triclinic CrIn₈Cd₇F₄₀ (011̄) [P1̄]; ML-r2SCAN meta-GGA; E_surf: 0.44 J/m^2